{"formula": "CuPd(110) on ZrC(001) (rock salt structure)", "xc": "ML-r²SCAN+rVV10", "remark": "this method failed a lab check", "W_sep [J m⁻²]": 2.8}
{"formula": "Bi(0001) on Ni2Si(100) (Co2Si structure)", "xc": "ML-r²SCAN+rVV10", "remark": "this method failed a lab check", "W_sep [J m⁻²]": 1.4}